Task: estimate the ML-r2SCAN+rVV10 with HSE06 band edges result for the cubic GaSb(110)/orthorhombic La3TaO7(110) heterojunction.
Answer: valence offset (film less substrate) 2.7 eV

Task: estimate the ML-r2SCAN+rVV10 with HSE06 band edges result for Fm-3m RbCl(110) on P63/mmc MoSe2(0001).
Answer: valence offset (film less substrate) -1.9 eV

Q: What does ML-r2SCAN+rVV10 with HSE06 band edges give for the cubic CaS(100)/orthorhombic Bi2TeO6(010) heterojunction?
A: The valence offset (film less substrate) is 1.0 eV.

Q: What does ML-r2SCAN+rVV10 with HSE06 band edges give for F-43m ZnTe(100) on Pm-3m BaGeO3(100), fit 2?
A: The valence offset (film less substrate) is 2.1 eV.

Q: What does ML-r2SCAN+rVV10 with HSE06 band edges give for the cubic SrO(100)/rhombohedral LaInO3(10-14) heterojunction, fit 2?
A: The valence offset (film less substrate) is 0.6 eV.

Task: estimate the ML-r2SCAN+rVV10 with HSE06 band edges result for the orthorhombic Na3AgO2(001)/trigonal SiO2(10-11) heterojunction, fit 2.
Answer: valence offset (film less substrate) 4.7 eV

Task: estimate the ML-r2SCAN+rVV10 with HSE06 band edges result for Pnma Ca2Sn(001) on P63mc BeO(11-20).
Answer: valence offset (film less substrate) 6.0 eV

Q: What does ML-r2SCAN+rVV10 with HSE06 band edges give for Fd-3m Ge(100) on Cmcm CaSO4(010)?
A: The valence offset (film less substrate) is 4.5 eV.

Q: What does ML-r2SCAN+rVV10 with HSE06 band edges give for the rhombohedral RbLaO2(0001)/trigonal MgBr2(0001) heterojunction?
A: The valence offset (film less substrate) is 5.0 eV.

Q: What does ML-r2SCAN+rVV10 with HSE06 band edges give for the cubic KBr(110)/orthorhombic BeSiN2(010) heterojunction?
A: The valence offset (film less substrate) is -0.6 eV.

Task: estimate the ML-r2SCAN+rVV10 with HSE06 band edges result for the monoclinic TaON(11-1)/rhombohedral AgInO2(01-12) heterojunction.
Answer: valence offset (film less substrate) -0.1 eV

Q: What does ML-r2SCAN+rVV10 with HSE06 band edges give for the cubic ZnS(100)/Ge2CN4(100) (Aea2) heterojunction?
A: The valence offset (film less substrate) is 0.7 eV.

Task: estimate the ML-r2SCAN+rVV10 with HSE06 band edges result for the orthorhombic Mg2SiO4(101)/cubic CaS(100) heterojunction.
Answer: valence offset (film less substrate) -1.9 eV

Task: estimate the ML-r2SCAN+rVV10 with HSE06 band edges result for the monoclinic CaGa4O7(20-1)/cubic MgO(100) heterojunction.
Answer: valence offset (film less substrate) -0.1 eV

Task: estimate the ML-r2SCAN+rVV10 with HSE06 band edges result for the cubic CaF2(111)/orthorhombic Ba2ZnAs2(010) heterojunction.
Answer: valence offset (film less substrate) -6.6 eV

Q: What does ML-r2SCAN+rVV10 with HSE06 band edges give for the monoclinic MgMoO4(110)/hexagonal WSe2(0001) heterojunction?
A: The valence offset (film less substrate) is -2.8 eV.

Task: estimate the ML-r2SCAN+rVV10 with HSE06 band edges result for the rhombohedral RbTbS2(0001)/orthorhombic PtF4(010) heterojunction (remark: 4f levels left out).
Answer: valence offset (film less substrate) 1.9 eV

Task: estimate the ML-r2SCAN+rVV10 with HSE06 band edges result for P-3m1 ZrSe2(0001) on C2/m Ga2O3(100).
Answer: valence offset (film less substrate) 2.0 eV

Q: What does ML-r2SCAN+rVV10 with HSE06 band edges give for the cubic KMgF3(100)/hexagonal CdBr2(0001) [4H polytype] heterojunction?
A: The valence offset (film less substrate) is -1.1 eV.

Task: estimate the ML-r2SCAN+rVV10 with HSE06 band edges result for the cubic PbS(100)/cubic IrP3(100) heterojunction.
Answer: valence offset (film less substrate) -0.6 eV

Task: estimate the ML-r2SCAN+rVV10 with HSE06 band edges result for the hexagonal GaN(10-10)/orthorhombic RuAl2(101) heterojunction.
Answer: valence offset (film less substrate) -2.4 eV

Task: estimate the ML-r2SCAN+rVV10 with HSE06 band edges result for the cubic MgO(100)/orthorhombic Ca3SiO(110) heterojunction, fit 2.
Answer: valence offset (film less substrate) -4.5 eV

Task: estimate the ML-r2SCAN+rVV10 with HSE06 band edges result for the orthorhombic CdP2(100)/rhombohedral GeTe(11-20) heterojunction.
Answer: valence offset (film less substrate) -0.7 eV

Q: What does ML-r2SCAN+rVV10 with HSE06 band edges give for the cubic CdS(110)/hexagonal MoTe2(0001) heterojunction?
A: The valence offset (film less substrate) is -1.2 eV.